Estimates, from a fitted model

# ML-estimated photoelectric work function [electronvolts]; ML-estimated Young's modulus E [GPa]
Fe2O4SSi = 4.6, 111
HoAsS = 4.8, 134
Bi7CsPb2Se13 = 5.0, 46.0
MnO2Pd = 4.8, 142
GaSe2 = 5.2, 42.7
Zr0.2Ti0.8Mo2 = 4.0, 193
ZrS0.69Se1.31 = 5.3, 60
Si0.42Sb0.58 = 4.8, 53
Ti0.5Hf0.5B1.97 = 4.3, 563
AgK3S4Sn = 4.0, 25.5
GeTe0.47Se1.53 (P-3m1) = 5.1, 31.9
CsO3Sb3Te2 = 4.0, 39.6
CH6NGeBr3 = 4.8, 13.3
Rb0.96K0.04 = 2.1, 1.99
Sn0.9Ga0.1Te = 4.7, 53
SnH5CN2Cl3 = 5.0, 14.9
La0.9Ce0.1B5.86 = 2.5, 289
YB5.3P0.6 = 4.8, 263
PdCuO2 (R-3m) = 5.7, 118
I6Li2Sn = 5.3, 17.6
Ca21Na18Zn4 = 2.6, 13.0
GeCoO2 = 5.2, 116
Hg2LaNa8P5 = 3.6, 52
rhombohedral GeP2S6 (R3, rhombohedral) = 5.3, 23.7
ruthenium carbide (RuC) = 4.9, 399
AsCaNa = 3.1, 64
Nb2GeTe4 = 4.5, 78
KFe2C3 = 2.6, 81
Er2Mo = 3.3, 81
Nd0.7Pt0.3B6 = 3.6, 327
ClSbTe = 5.2, 30.8
calcium bromide chloride (CaBrCl) = 4.7, 27.6